Machine-learning estimates, not calculations

Task: estimate the ML-r2SCAN+rVV10 result for trigonal SrMg2N2(10-11)/rhombohedral NaLuS2(10-14).
Answer: work of separation per unit area 0.66 J/m²